Surrogate-model predictions

Formula, Symmetry, System, Functional, Remark, Result
CuAu-I ordered InGaAs2, P-4m2, "Cu at a site normally held by In directly beside Co at an interstitial site, an ordered alloy", ML-estimated HSE06, -, "binding energy, neutral complex from neutral partners 1.79 eV"
Cu2O, Pn-3m, Be replacing a Cu atom next to Sn replacing a Cu atom, surrogate HSE06, shallow levels aren't counted, +1/0 level relative to the VBM 1.18 eV
quartz (SiO2), P3221, single As atom replacing Si in the first coordination shell of Sr at a site normally held by Si, ML-HSE06, -, binding energy when E_F lies at mid-gap 2.54 eV
monoclinic ZrO2, -, nearest-neighbor pair of Ga replacing a Zr atom and B substituting for Zr, estimated HSE06, shallow levels aren't counted, location of ε(-2/-4) above the valence band edge 5.2 eV
wurtzite GaN, P63mc, substitutional P on the N site directly beside substitutional Hf on the Ga site, ML-HSE06, -, neutral binding energy -0.22 eV
polar orthorhombic HfO2, -, S on O's site next to interstitial Co, ML-predicted HSE06, -, pair binding energy (S_O(+4) + Co_i(+3) → S_O–Co_i(+7)) -1.6 eV
3C-SiC, -, B-on-C substitution with N substituting for Si as its nearest neighbour, ML-estimated HSE06, -, binding energy when E_F lies at the conduction band's bottom 1.76 eV
"hafnon, HfSiO4", -, nearest-neighbor pair of a Fe atom at an interstitial site and a B atom occupying a Si site, ML-predicted HSE06, -, pair binding energy (B_Si(-1) + Fe_i(+3) → B_Si–Fe_i(+2)) 2.85 eV
quartz-type GeO2, -, Sr_Ge-V_Ge pair, ML-predicted HSE06, -, defect-pair binding energy for Sr_Ge(-1) + v_Ge(0) → Sr_Ge–v_Ge(-1) 3.28 eV
ZnS, -, "Zr in interstitial configuration carrying total charge +4, zinc-blende", surrogate r2SCAN, -, rate-limiting migration barrier 1.85 eV
alpha-Al2O3, R-3c, Zn_Al substitutional defect next to the C interstitial, surrogate HSE06, -, binding energy (positive if they attract) (Zn_Al(-1) + C_i(+2) → Zn_Al–C_i(+1)) 1.46 eV
wurtzite AlN, P63mc, N vacancy beside Fe substituting for Al, ML-estimated HSE06, shallow levels aren't counted, thermodynamic charge transition level (-1/-2) from the valence band 5.07 eV
bixbyite In2O3, -, Ba on In's site next to interstitial F, surrogate HSE06, -, stabilization energy of the pair in Ba_In(-1) + F_i(-1) → Ba_In–F_i(-2) 0.21 eV
zinc-blende BAs, -, Ti occupying one B site in the first coordination shell of a vacancy left by a missing As atom, estimated HSE06, shallow levels aren't counted, thermodynamic +1/0 level above the valence band 0.25 eV
InGaZnO4, P2/m, "In vacancy beside La at an In site, an ordered alloy", surrogate HSE06, -, binding energy (positive if they attract) (Fermi level at the valence band's top) 1.19 eV
zinc-blende GaSb, -, substitutional Ga on the Sb site and the Mn_i defect side by side, surrogate HSE06, shallow levels aren't counted, depth of the 0/-1 level below the CBM 0.26 eV
GaAs, -, "O_As-V_As pair in charge state +2, zinc-blende", ML-r2SCAN, -, long-range migration barrier 2.55 eV
B4 ZnO, -, nearest-neighbour configuration of one Be atom in an interstitial position and Fe at an interstitial site, estimated HSE06, -, binding energy (positive if they attract) (Fermi level at the conduction band's bottom) 0.2 eV
beta-Si3N4, P63/m, single K interstitial in the first coordination shell of the H interstitial, surrogate HSE06, shallow levels aren't counted, transition level for 0/-2 relative to the VBM 5.49 eV
rutile SnO2, -, complex of substitutional Al on the Sn sublattice and a F interstitial, ML-predicted HSE06, -, binding energy with the Fermi level at the conduction band's bottom -0.27 eV
bulk 2H-WSe2, -, first-neighbour pair formed by the Ge_W substitutional defect and the Re_W substitutional defect, estimated HSE06, -, binding energy of the 0 complex 0.36 eV
zinc-blende SiGe, -, "C at a Si site next to a Mn atom occupying a Ge site, an ordered alloy", ML-predicted HSE06, -, neutral-state association energy 0.5 eV
diamond, -, complex of boron substituting for carbon and a fluorine interstitial, surrogate HSE06, shallow levels aren't counted, ε(-1/-2) − E_V 1.68 eV
germanium, -, Fe_Ge–V_Ge pair carrying total charge +1, ML-predicted HSE06, -, long-range migration barrier 1.06 eV
diamond cubic Si, Fd-3m, 1NN complex of an extra Li atom between lattice sites with Ni at an interstitial site, estimated HSE06, -, pair binding energy for a Fermi level at the conduction band's bottom 0.08 eV
MgO, Fm-3m, Hf on Mg's site next to N on O's site, estimated HSE06, -, binding energy (positive if they attract) (Hf_Mg(+1) + N_O(-1) → Hf_Mg–N_O(0)) 1.11 eV
zinc-blende InP, F-43m, complex of cadmium in place of one indium atom and lanthanum at an indium site, estimated HSE06, shallow levels aren't counted, ε(0/-1) referenced to the valence band edge 0.12 eV
bulk hexagonal BN, -, nearest-neighbor pair of substitutional tungsten on the boron sublattice and cadmium replacing a boron atom, ML-estimated HSE06, -, "complex binding energy, Cd_B(-1) + W_B(0) → Cd_B–W_B(-1) 0.66 eV"
fluorite CeO2, -, Mn in place of one Ce atom next to Si replacing an O atom, ML-predicted HSE06, shallow levels aren't counted, position of the +5/+3 level above the VBM 1.57 eV
HfZrO4, Pc, "first-neighbour pair formed by Al occupying one Hf site and the Mg_Zr substitutional defect, an ordered alloy", estimated HSE06, -, neutral complex dissociation energy 1.33 eV
hexagonal La2O3, P-3m1, beryllium substituting for lanthanum paired with a Ta_La substitution, ML-estimated HSE06, -, "complex binding energy, Be_La(-2) + Ta_La(-2) → Be_La–Ta_La(-4) 0.26 eV"